A fitted model's guesses

When the point defect Oᵢ in Ca₂ZrTiGe₂O₁₀ (space group P-1, No. 2) is calculated with ML-r2SCAN with HSE06 band edges (remark: further charges may be stable), the (-/0) charge transition level above the VBM is 2.55 eV.
When Nb on Zr's site in ZrSe2 (space group P-3m1) is calculated with ML-r2SCAN+rVV10 with HSE06 band edges (remark: further charges may be stable), the (0/+) charge transition level above the VBM is 0.48 eV.